Output of a DFT surrogate for possibly hypothetical materials:

With ML-r2SCAN+rVV10, we obtain for V₁₆Mo₁₆O₈₇Se (space group Cm, No. 8) a ρ_calc of 3.96 g/cm³.
Calculations on KY2CuS4 (space group Cmcm) (at 300 K) with ML-DFT-r2SCAN yield a median velocity of the phonons responsible for heat conduction of 2.57 km/s.